Estimates, from a fitted model

Columns: ML-estimated volume per atom [Å³]; ML-estimated highest Γ-point phonon frequency [cm^-1]; ML-estimated fusion temperature [kelvin]
Y2Si5Co3 is 14.80 440 1732
Al2Pb10ClF25 is 15.50 547 949
CsPrSe₂ is 34.5 167 1652
P-3m1 LaPd2 is 19.75 193 1592
KAlGe₂O₆ is 12.98 966 1494
Dy₂W₅O₁₃ is 12.09 820 2037
YPdGa3 is 18.01 246 1223
Rb2Mn3Ag2SnSe7 is 27.8 255 1047
Na2BaZnV2O8 is 13.74 915 1335
P2₁ C₇FH₅O₂ is 10.05 3324 460
LiTiN₂ is 10.03 803 1636
Cc BiBrN₄O₈ is 15.12 1833 471
K2RbCrF6 is 16.79 551 1241
Sn₂S₄Si is 24.4 559 898
Na2IrF6 is 13.23 603 861
Sr₂PrBiO₆ is 15.44 641 2092
C₄H₂ClSe₄ is 18.16 2849 491
K₂CoSe₂ is 28.9 269 1067
Li2TiH6O6 is 8.33 2939 689
CaFeGa₂ is 18.73 258 1137
La₆Sb₅Te is 33.8 148 2236
Yb₂Na₂B₂SeO₁₀ is 11.74 1198 1518
K4B4C3Br6O7 is 20.7 2007 628
Cs3Eu2Al4S4F13 is 18.55 675 1259